Predictions of a model fitted to DFT (not first-principles results):

ML-HSE gives Sr7MgSn8F48 [P-1] a predicted band-gap energy of 7.08 eV.
ML-GW (G0W0@r²SCAN) gives Ga12In4P15N [R3m] a predicted band-gap energy of 1.68 eV.
ML-G0W0 with spin-orbit coupling predicts that La2InAlO6 [P21/c] has a predicted band-gap energy of 6.24 eV.
ML-HSE predicts that Ta3Nb3S2I6Br8 [C2] has a predicted band-gap energy of 1.37 eV.
ML-HSE gives Pd5Au4Sn [Cmmm] a predicted band-gap energy of 0.00 eV.
ML-HSEsol predicts that Na7Ba8Ta8(SeH)Se31 [P1] has a predicted band-gap energy of 2.38 eV.
ML-HSE gives Cu3S2 [Ibam] a predicted band-gap energy of 0.00 eV.
ML-DD-r²SCANH with spin-orbit coupling gives CuAg3S2 [P63mc] a predicted band-gap energy of 1.26 eV.
ML-HSE gives RbW30Mo12Bi4 [Fmmm] a predicted band-gap energy of 0.00 eV.
ML-HSE gives C18H16ClBr2OP [P-1] a predicted band-gap energy of 4.35 eV.
ML-HSE gives FrKTl2Cl4 [P2/m] a predicted band-gap energy of 4.25 eV.
ML-HSE gives Sr2Ti3O8 [I222] a predicted band-gap energy of 4.09 eV.
ML-HSEsol predicts that Ag8InAl7O16 [I-4] has a predicted band-gap energy of 2.06 eV.
ML-HSE06+D3 gives Li2Cd2InAg3Se8 [P4nc] a predicted band-gap energy of 0.00 eV.
ML-HSE gives Tb2Cd5Sb6Te16S [P21/m] (remark: 4f levels left out) a predicted band-gap energy of 1.05 eV.
ML-GW (G0W0@r²SCAN) predicts that Li2InBSe4 [I-4] has a predicted band-gap energy of 3.73 eV.
ML-HSE predicts that Cs4SrGeO4 [I222] has a predicted band-gap energy of 2.03 eV.
ML-HSE gives C8H18Pt2I2O2 [P21/c] a predicted band-gap energy of 3.68 eV.
ML-HSE gives Ge(NO3)(OH) [P21/c] a predicted band-gap energy of 5.15 eV.
ML-HSE gives CaSc2F8 [P42/mnm] a predicted band-gap energy of 8.76 eV.
ML-HSE gives Hf4GeMo2O14 [C2/c] a predicted band-gap energy of 1.75 eV.
ML-HSE predicts that Cd3GeO4F2 [Pnma] has a predicted band-gap energy of 3.00 eV.
ML-HSE06+D3 gives HgGeZn(SH)S2Cl [P-1] a predicted band-gap energy of 3.21 eV.
ML-HSE predicts that Cs4Li2La4O9 [P21/m] has a predicted band-gap energy of 4.02 eV.
ML-HSE gives Ba2ZrTeO6 [R3] a predicted band-gap energy of 3.29 eV.
ML-QSGW predicts that TiNiSi [F-43m] has a predicted band-gap energy of 1.00 eV.
ML-HSE gives In2Ti4O11 [C2] a predicted band-gap energy of 4.13 eV.
ML-HSE gives Cr3RuN [Pm-3n] a predicted band-gap energy of 0.00 eV.
ML-HSE predicts that Tb2SiO4Se [Pbcm] (remark: 4f levels left out) has a predicted band-gap energy of 3.62 eV.
ML-HSE gives Sr2CrO4I [Pbcm] a predicted band-gap energy of 2.48 eV.
ML-HSE gives Cu2CdSiSe2S2 [Fmm2] a predicted band-gap energy of 1.90 eV.
ML-HSE predicts that B2Hf2O7 [Fd-3m] has a predicted band-gap energy of 4.90 eV.